{"formula": "Bi₂Y₂SrSb₂O₁₂", "sg": "P1̄, triclinic", "xc": "ML-r2SCAN", "electronic band gap at the r2SCAN level without SOC [eV]": 3.26}